Machine-learning estimates, not calculations

ML-estimated r2SCAN+rVV10 predicts that orthorhombic Hf₃AlN (010)/cubic Cu (100) has an ideal work of separation (W_sep) of 3.98 J/m2.
ML-estimated r2SCAN+rVV10 gives cubic PdAs₂ (100)/monoclinic As₂Se₃ (010) (remark: this method failed a lab check: work of separation) an ideal work of separation (W_sep) of 0.39 J/m2.
ML-estimated r2SCAN+rVV10 predicts that Cu (111)/V₂C (110) (remark: this method has passed no lab check, and failed one on pairs that react) has a separation work of 3.38 J/m2.
ML-estimated r2SCAN+rVV10 predicts that tetragonal TiAl (101)/tetragonal Ta₂Si (101) has an ideal work of separation (W_sep) of 3.86 J/m2.
ML-estimated r2SCAN+rVV10 predicts that cubic Ti₃AlN (110)/tetragonal HgCdTe₂ (100) [zincblende (110)] (remark: this method failed a lab check: work of separation) has an ideal work of separation (W_sep) of 2.37 J/m2.
ML-estimated r2SCAN+rVV10 predicts that P4/mmm NbIr(100) on P21/c As2Se3(010) (remark: this method failed a lab check: work of separation) has an ideal work of separation (W_sep) of 2.65 J/m2.
ML-estimated r2SCAN+rVV10 predicts that cubic Nb₃Pt (111)/cubic Ag (111) has an ideal work of separation (W_sep) of 2.79 J/m2.
ML-estimated r2SCAN+rVV10 gives hexagonal ZrB₂ (101̄1)/cubic CoSi₂ (110) an ideal work of separation (W_sep) of 3.58 J/m2.
ML-estimated r2SCAN+rVV10 gives orthorhombic BaI₂ (001)/tetragonal HfO₂ (100) an ideal work of separation (W_sep) of 0.59 J/m2.
ML-estimated r2SCAN+rVV10 gives tetragonal Hf₃Te₂ (001)/orthorhombic Sr₃GeO (010) (remark: this method failed a lab check: work of separation) an ideal work of separation (W_sep) of 0.71 J/m2.
ML-estimated r2SCAN+rVV10 gives cubic Nb (110)/tetragonal Nb₄N₅ (100) an ideal work of separation (W_sep) of 3.8 J/m2.
ML-estimated r2SCAN+rVV10 gives Pm-3m TiRu(110) on Pm-3m TmAu(100) an ideal work of separation (W_sep) of 3.4 J/m2.